{"formula": "K2W2O7", "sg": "P21/c", "xc": "ML-r²SCAN", "ε_∞": 3.87}